A machine-learned model estimated all of the following values to approximate the stated functional; they are not calculations or measurements. Some random noise has been added.

The predicted association energy for neutral pair from neutral constituents (positive = bound) for interstitial Au next to interstitial N in diamond cubic Si (Fd-3m), using ML-DFT-HSE06, is 1.7 eV.
Result for the Mn_i defect held at a vacancy decorated with three Mg on adjacent substitutional sites in germanium (remark: all defects neutral), ML-DFT-HSE06 level, stepwise interstitial binding energy: about 2.3 eV.
According to ML-DFT-HSE06, the binding energy (positive if they attract) (between neutral defects) for the Cr–As complex (Cr_Ge–As_Ge) in diamond-cubic germanium equals about 1.5 eV.
For the As_Si-Clᵢ complex in diamond cubic Si (Fd3̄m, no. 227), the ML-DFT-HSE06 association energy (energy released on pairing) for neutral defects is 0.9 eV.
[ML-DFT-HSE06] The E_bind (isolated defects minus complex) for neutral defects for Pd on Si's site next to vanadium on Si's site in diamond cubic Si (Fd-3m) is about 2.28 eV.
